Estimates, from a fitted model

Columns: ML-estimated lattice constant a [Å]; ML-estimated bulk modulus [GPa]; ML-estimated indentation hardness [GPa]
tetragonal PIr2O6 (P42/mnm, No. 136) = 5.083, 220, 13.7
tetragonal TaEuPO (P4/nmm, No. 129) = 3.812, 110, 7.3
tetragonal GdCd2TeGe (I4/mmm, No. 139) = 4.888, 52, 2.05
R-3 YbB2GaO6 = 6.121, 170, 12.5
cubic Sc1.34Ir2In0.66 (Fm-3m, No. 225) = 6.70, 200, 7.4
tetragonal VSnCu2 (I4/mmm, No. 139) = 5.714, 120, 3.24
tetragonal Tl0.94Ag0.06Te (I4/mcm, No. 140) = 9.12, 26, 0.65
tetragonal Fe5B2.37P0.63 (I4/mcm, No. 140) = 6.196, 210, 12.7
tetragonal Sr0.75Ba0.25TaO2N (I4/mcm, No. 140) = 4.555, 180, 11.4
rhombohedral Y3MnGa5 (R-3, No. 148) = 8.41, 80, 5.1
cubic Sc2Zr2O7 (Fd-3m, No. 227) = 10.17, 180, 13.2
I4/m Ba3.5Sr1.5Gd8Zn4O21 = 8.36, 120, 7.6
P63/mmc HoIn2Cu9 = 6.287, 110, 5.6
cubic GdP2 (Fd-3m, No. 227) = 7.44, 80, 6.8
tetragonal Si2LuNi0.74Cr1.26 (I4/mmm, No. 139) = 4.011, 130, 7.0
I4/mmm PrRu2As2 = 4.155, 90, 4.66
cubic ZrTa0.6V1.4 (Fd-3m, No. 227) = 6.238, 130, 4.28
tetragonal Si2Cu6PbS8 (P-4m2, No. 115) = 6.299, 73, 2.97
Pm-3m Cs0.6K0.4CaF3 = 4.746, 50, 1.22
cubic Gd0.25Pr2.75GaN0.924O0.14 (Pm-3m, No. 221) = 5.441, 78, 4.50
I-4 FeHg(SCO)4 = 10.66, 17, 2.27
rhombohedral VCuO2 (R-3m, No. 166) = 2.924, 160, 6.5
cubic Ni0.03Mn0.97Fe2Ge (Fm-3m, No. 225) = 5.736, 170, 6.5
hexagonal La0.33Y0.67Cu2 (P6/mmm, No. 191) = 4.932, 73, 3.21
cubic AgCo3O12V4 (Im-3, No. 204) = 7.72, 200, 11.1
hexagonal SGe6Rh6 (P6/mmm, No. 191) = 5.997, 160, 7.4
P-3m1 Ca3MgNb2O9 = 5.373, 140, 9.5
P-62m YbIrP = 6.59, 160, 7.6
hexagonal HfCr0.2Al1.8 (P63/mmc, No. 194) = 5.650, 130, 6.9
P-421m Cd2Fe0.06Co0.94Si2O7 = 8.10, 120, 6.0
rhombohedral Ca2SrV2O8 (R-3m, No. 166) = 5.902, 80, 5.1
I-42d LiCuS2 = 5.128, 55, 1.55